# Surrogate-model predictions for materials that may not exist (not first-principles results)

- CuGaHfSe₃ (space group No. 63), (0 1 0) surface: ML-r2SCAN ionization energy 4.7 eV
- BaTi₄O₉ (space group No. 59), Hᵢ defect: ML-HSE06 (remark: further charges may be stable) ε(+/0) − E_v 3.9 eV
- Y₄CoSc₃W₄O₂₄ (space group No. 1): ML-r²SCAN+rVV10 effective mass of electrons 8 m_0
- Pt₂GdO₃ (space group No. 71), (0 0 1) surface: ML-r2SCAN surface energy per unit area 1.2 J m-2